{"compound": "Na2AgRhF8", "space_group": "#65", "method": "ML-r²SCAN", "static k value": 5.9}
{"compound": "Hf2In2C", "space_group": "P63/mmc", "system": "(0001) surface", "method": "ML-RPBE", "ΔE_CO* (RPBE) [eV]": 0.0}
{"compound": "Pnnm NiSb2(110) on C2/m Pt3Si(11-1)", "method": "ML-r2SCAN+rVV10", "remark": "this method failed a lab check", "work of separation per unit area [J/m^2]": 2.3}
{"compound": "K3AlTe3", "space_group": "#14", "method": "ML-r²SCAN", "electron effective mass m* [mₑ]": 1.0}
{"compound": "GaRh2F9", "space_group": "#150", "method": "ML-r²SCAN", "ΔH_f [eV per atom]": -2.1}
{"compound": "(10-14)-oriented MoRe2B6 surface", "space_group": "#166", "method": "ML-r²SCAN", "WF [eV]": 4.9}
{"compound": "HfTiTa2Ni2Pb2", "space_group": "#65", "method": "ML-GGA-PBEsol", "ΔH_f [eV per atom]": -0.2}
{"compound": "Sc15HgB16", "space_group": "#35", "method": "ML-r²SCAN", "rigidity modulus [GPa]": 96}
{"compound": "Ti6Cr3SiGeB", "space_group": "#206", "method": "ML-r2SCAN, quasi-harmonic to first order", "α_V/3 at 300 K (r2SCAN) [ppm/°C]": 8}
{"compound": "HgCdF4", "space_group": "#123", "method": "ML-r²SCAN", "electronic contribution to the dielectric constant from r2SCAN": 3.0}
{"compound": "(331)-oriented Pd2AuSb surface", "space_group": "#225", "method": "ML-r²SCAN", "WF [eV]": 4.8}
{"compound": "FeSbSe", "space_group": "#14", "system": "V_{Fe} center, at the chemical potential limit most favorable to the defect", "method": "ML-r2SCAN with HSE06 band edges", "remark": "further charges may be stable", "formation energy with the Fermi level at midgap [eV]": 1.4}
{"compound": "Na4CaMg2Si2N6", "space_group": "P-1", "system": "(101) surface", "method": "ML-r²SCAN", "VBM depth below vacuum [eV]": 2.6}
{"compound": "CaGaSnH", "space_group": "P3m1", "method": "ML-r2SCAN+rVV10", "rigidity modulus [GPa]": 34}
{"compound": "Sr2PuHfO6", "space_group": "#61", "system": "neutral V_{O} center, under oxygen-rich conditions", "method": "ML-r²SCAN", "defect formation energy [eV]": 5.7}
{"compound": "a-HfSiO4/crystalline Ti3YN4 interface, with 7 O/nm² at the interface", "method": "ML-r²SCAN", "remark": "a learned potential made the glass", "unrelaxed work of adhesion [J/m^2]": 3.1}
{"compound": "amorphous Hf0.71W0.29O2.29", "method": "ML-r2SCAN with HSE06's shift", "remark": "a learned potential made the glass; this method failed a lab check", "estimated optical band gap (Tauc) [eV]": 4.1}
{"compound": "RbPtAsSe2", "space_group": "#36", "system": "neutral V_{Rb} center, under rubidium-rich conditions", "method": "ML-r²SCAN", "defect formation energy [eV]": 3.1}
{"compound": "(101)-oriented HfTi2Mn4S2Sb surface", "space_group": "#44", "method": "ML-GGA-PBEsol", "specific surface energy [J/m^2]": 1.7}
{"compound": "amorphous SiLaOxNy (Si:La = 90:10, O:N = 17:83)", "method": "ML-r2SCAN+rVV10", "remark": "a learned potential made the glass", "tensile modulus [GPa]": 198}
{"compound": "Y8Ti4Cd6N3", "space_group": "#227", "method": "ML-r²SCAN", "plasma energy [eV]": 1.3}
{"compound": "amorphous GaAlOxNy (Ga:Al = 95:5, O:N = 39:61)", "method": "ML-r2SCAN+rVV10", "remark": "a learned potential made the glass", "mass density (ρ) [g/cc]": 5.2}
{"compound": "amorphous Al0.88Ba0.12O1.44", "method": "ML-r2SCAN+rVV10", "remark": "a learned potential made the glass", "tensile modulus [GPa]": 119}
{"compound": "ZnSe(110)/YFeO3(001) interface", "method": "ML-r2SCAN+rVV10 with HSE06 band edges", "band offset VBM(ZnSe) − VBM(YFeO3) [eV]": 1.5}